- Fe3Ga2Si4 in Cmcm: ML-r²SCAN, quasi-harmonic to first order r2SCAN-calculated average linear thermal expansivity at T = 300 K 9.6 10⁻⁶/K
- monolayer PtSe2 on PdTe2: ML-r²SCAN+rVV10 with HSE06 band edges (remark: this method failed a lab check) barrier height Φ_Bn 0.75 eV
- K4UO2(PO4)2 in P4_2/nmc: ML-r2SCAN high-frequency dielectric constant 2.64
- β-Ga1.25Al0.75O3/β-Ga0.75Al1.25O3 heterojunction, coherently strained to (010)-oriented β-AlIn0.25Ga0.75O3: an ML model of a dielectric-dependent hybrid+SOC (remark: this method failed a lab check) E_c(β-Al1.25Ga0.75O3) - E_c(β-Al0.75Ga1.25O3) 0.53 eV
- a-Se-As-S (37 at.% As and 17 at.% S, balance Se): ML-r²SCAN+D3 (remark: a learned potential made the glass) energy of formation -0.02 eV atom⁻¹
- Cd3HgSe4(210) slab in P-43m, from the bulk band edges: ML-HSE06 valence band maximum below the vacuum level 6.09 eV
- Lu3Ti2Al4Ir in R-3m: ML-r2SCAN predicted electronic band gap 0.00 eV
- SrNd2Sc2O7 in P4_2/mnm: ML-r²SCAN+rVV10 bulk modulus B_0 154 GPa
- amorphous 69.1SiO2-26.2ZnO-4.7La2O3 (mol%): ML-r2SCAN (remark: a learned potential made the glass) static relative permittivity ε_r 7.08
- Ga2SnTe(0001) slab in R-3m: ML-r²SCAN+rVV10 E_vac − E_F 4.75 eV
- Au(110) (Fm-3m) contact to AgAlO2(10-10) (P6_3/mmc): ML-r²SCAN+rVV10 with HSE06 band edges (remark: this method failed a lab check) barrier height Φ_Bn 0.93 eV
- Hf3Zr3Al2Pd8 in R-3m: ML-r²SCAN, from the Fermi surface mean free-carrier plasma frequency ω_pl 2.95 eV
- ScFe6Ge4 in R-3m, neutral scandium vacancy defect (v_Sc), scandium chemical potential at its upper limit: ML-r2SCAN ΔE_f 2.61 eV
- LaSc17Ir6O36 in P1: ML-HSE06 predicted electronic band gap 3.83 eV
- LuV3O9 in C222_1: ML-r2SCAN static relative permittivity 8.8
- CaScTe2 in P63/mmc, neutral Ca vacancy, Ca-rich: ML-r2SCAN ΔE_f 1.33 eV
- P2AsSe3 in P2_1/m: ML-r²SCAN+rVV10 (remark: without LO-TO splitting) maximum zone-center phonon frequency (no LO-TO splitting) 461 1/cm
- VN(100)/1L-MoSi2N4 contact: ML-r²SCAN+rVV10 unrelaxed work of adhesion 0.44 J/m^2
- amorphous Zr87Ta13 oxide: ML-r2SCAN (remark: a learned potential made the glass) static relative permittivity ε_r 23.8
- MgBeZn3Hg3S8 in P3m1, (11-22) surface, from the bulk band edges: ML-HSE06 valence band maximum below the vacuum level 6.37 eV
- β-In0.25Ga1.75O3/β-Al1.25In0.25Ga0.5O3 on β-Al0.75Ga1.25O3(−201): an ML model of a dielectric-dependent hybrid+SOC (remark: this method failed a lab check) E_v(β-In0.25Ga1.75O3) - E_v(β-Al1.25In0.25Ga0.5O3) 0.29 eV
- a-Te-Sb-As (35 at.% Sb and 12 at.% As, balance Te): ML-r²SCAN+rVV10 (remark: a learned potential made the glass) gravimetric density 5.79 g/cm3
- SrGaSi in Pmma: ML-r2SCAN plasma frequency ω_p 3.72 eV
- Ba3In3Ge2 in Cmcm: ML-r2SCAN bulk modulus B_0 33.7 GPa